Surrogate-model predictions for possibly hypothetical materials.

When YScO3/SrSnO3 on PrScO3(001) is calculated with an ML model of a dielectric-dependent hybrid+SOC (remark: this method failed a lab check), the hole barrier from the first layer into the second is 0.79 eV.
When the AgNbO3/LaGaO3 heterojunction, (001) orientation, at the in-plane lattice constant of LSAT is calculated with an ML model of a dielectric-dependent hybrid+SOC (remark: this method failed a lab check), the hole barrier from the first layer into the second is 1.16 eV.
We ran an ML model of a dielectric-dependent hybrid+SOC on the LaYO3/YSc0.75In0.25O3 heterojunction, (001) orientation, at the in-plane lattice constant of La0.5Bi0.5Al0.75Sc0.25O3 (remark: this method failed a lab check) and found that its hole barrier from the first layer into the second is 0.10 eV.
We ran an ML model of a dielectric-dependent hybrid+SOC on the β-Al0.75In0.5Ga0.75O3/β-(Al0.75In0.25)2O3 heterojunction, (−201) orientation, at the in-plane lattice constant of β-Ga2O3 (remark: this method failed a lab check) and found that its hole barrier from the first layer into the second is 0.36 eV.
We ran an ML model of a dielectric-dependent hybrid+SOC on the β-Ga2O3/β-(Al0.75In0.25)2O3 heterojunction, (−201) orientation, at the in-plane lattice constant of β-In0.25Ga1.75O3 (remark: this method failed a lab check) and found that its hole barrier from the first layer into the second is 0.14 eV.
When Ca0.5Pb0.5Zr0.25Ti0.75O3/LaGa0.5Y0.5O3 on PrScO3(001) is calculated with an ML model of a dielectric-dependent hybrid+SOC (remark: this method failed a lab check), the hole barrier from the first layer into the second is 1.22 eV.
When BaZr0.5Ti0.5O3/SrSnO3 on La0.5Y0.5Al0.5Sc0.5O3(001) is calculated with an ML model of a dielectric-dependent hybrid+SOC (remark: this method failed a lab check), the hole barrier from the first layer into the second is 0.67 eV.
We ran an ML model of a dielectric-dependent hybrid+SOC on the Sr0.5Ca0.5Zr0.75Sn0.25O3/PbHf0.75Sn0.25O3 heterojunction, (001) orientation, at the in-plane lattice constant of SrHf0.75Ti0.25O3 (remark: this method failed a lab check) and found that its hole barrier from the first layer into the second is -1.28 eV.